Values estimated by a neural network for real and hypothetical materials.

We ran ML-DFT-r2SCAN on La2RhAgGa (P21/m) and found that its hyperbolic bandwidth is 0.000 eV. When a missing Se atom in Ag2MgSiSe4 (I-4, no. 82) (in the growth that favours it most) is calculated with ML-r2SCAN with HSE06 band edges (remark: further charges may be stable), the defect formation energy at the valence band maximum (q = +1) is 1.81 eV. We ran ML-DFT-r2SCAN on Ba2YSn2 (C2/m, no. 12) and found that its luminous transmittance of a 10 nm thick film is 30.5 %. When Ra2CaPtO6 (Fm-3m, no. 225) is calculated with ML-HSEsol, the D_calc is 8.72 g cm⁻³.